{"compound": "Pd2P5", "space_group": "Pnma, orthorhombic", "method": "ML-r2SCAN meta-GGA", "shear elastic modulus [GPa]": 57}
{"compound": "RbDyO2", "space_group": "R-3m", "system": "Mn on Dy's site", "method": "ML-r2SCAN with HSE06 band edges", "remark": "further charges may be stable; 4f levels left out", "ε(0/−) − Ev [eV]": 2.98}
{"compound": "HfGeS3", "space_group": "P2_1/c, monoclinic", "system": "Hf antisite on the Ge site, at the chemical potential limit most favorable to the defect", "method": "ML-r2SCAN+rVV10 with HSE06 band edges", "remark": "further charges may be stable", "formation energy for EF in the middle of the band gap [eV]": 1.96}
{"compound": "Ti4CuN2", "space_group": "Cmcm, orthorhombic", "method": "ML-PBEsol with spin–orbit coupling", "electron-phonon resistivity at 300 K [uOhm cm]": 38.1}
{"compound": "cubic Y2O3(110) deposited on rhombohedral KLuS2(0001)", "method": "ML-r2SCAN+rVV10 with HSE06 band edges", "valence band discontinuity ΔEv (positive if higher in Y2O3) [eV]": -1.83}
{"compound": "ordered Mg0.75Cd0.25Te (0 0 1) surface", "space_group": "P4/nmm, tetragonal", "method": "ML-RPBE", "oxygen adsorption energy calculated with the RPBE functional [eV]": 1.50}
{"compound": "RbAuSe", "space_group": "Cmcm, orthorhombic", "system": "N atom occupying a Se lattice site", "method": "ML-HSE06 hybrid DFT", "remark": "further charges may be stable", "ε(0/−) − Ev [eV]": 1.81}
{"compound": "glassy Sn0.39W0.33K0.28O1.91", "method": "ML-r2SCAN+rVV10", "remark": "a learned potential made the glass", "ρ [g/cm³]": 5.48}
{"compound": "NaZnAlF6", "space_group": "P321, trigonal", "method": "ML-r2SCAN+rVV10", "Tr(κL)/3 of the isotopically pure material at room temperature (BTE, r2SCAN functional) [W/mK]": 2.77}
{"compound": "glassy Ba0.54Mg0.36Zr0.1O1.1", "method": "ML-r2SCAN+rVV10", "remark": "a learned potential made the glass", "energy of formation from the elements [eV atom⁻¹]": -2.99}
{"compound": "Zr3Ru8Ga", "space_group": "R3m, rhombohedral", "method": "ML-r2SCAN meta-GGA", "shear elastic modulus [GPa]": 52}
{"compound": "CrS (2L)", "method": "ML-r2SCAN+rVV10", "remark": "this method failed a lab check", "work of separation [J/m²]": 0.407}
{"compound": "glassy Al0.6Sc0.17La0.16Si0.07O1.535", "method": "ML-r2SCAN meta-GGA", "remark": "a learned potential made the glass", "form. energy [eV atom⁻¹]": -3.32}
{"compound": "Sr4MnSnN2O3", "space_group": "P-1, triclinic", "method": "ML-HSE06 hybrid DFT", "predicted band gap [eV]": 1.21}
{"compound": "half-Heusler LiAlGe(100) on top of cubic ScPdSb(100)", "method": "ML-r2SCAN+rVV10", "remark": "this method failed a lab check", "work of separation [J/m²]": 1.85}
{"compound": "KCuSnTe2", "space_group": "Pnma, orthorhombic", "method": "ML-r2SCAN+rVV10", "effective hole mass [m0]": 0.89}
{"compound": "SrSi4PtAu12", "space_group": "I41md", "method": "ML-PBEsol with spin–orbit coupling", "electron-phonon resistivity at 300 K [uOhm cm]": 43.5}
{"compound": "CaCu2As", "space_group": "R-3m, rhombohedral", "method": "ML-r2SCAN meta-GGA", "E_form [eV atom⁻¹]": -0.49}
{"compound": "MgSnP2", "space_group": "I-42d", "system": "neutral Mg vacancy, Mg-rich", "method": "ML-r2SCAN meta-GGA", "energy of formation [eV]": 4.51}
{"compound": "glassy Ge33Se30Te37", "method": "ML-r2SCAN+rVV10", "remark": "a learned potential made the glass", "E [GPa]": 19.7}
{"compound": "ZnMg5Au3", "space_group": "Cmcm", "system": "(130) surface", "method": "ML-r2SCAN meta-GGA", "surface energy [J/m²]": 0.89}
{"compound": "glassy La0.47Si0.45Ti0.08O1.765", "method": "ML-r2SCAN meta-GGA", "remark": "a learned potential made the glass", "predicted electronic gap counting tail states [eV]": 3.83}
{"compound": "BaS2O5", "space_group": "Pbcn", "system": "Ba vacancy, in the growth that favours it most", "method": "ML-r2SCAN with HSE06 band edges", "remark": "further charges may be stable", "formation energy for EF in the middle of the band gap [eV]": 0.22}
{"compound": "crystalline Nb3CaN4/a-ZrO2, with 4.5 O/nm² at the interface", "method": "ML-r2SCAN meta-GGA", "remark": "a learned potential made the glass", "work of separation with slabs frozen at the interface geometry [J/m²]": 4.59}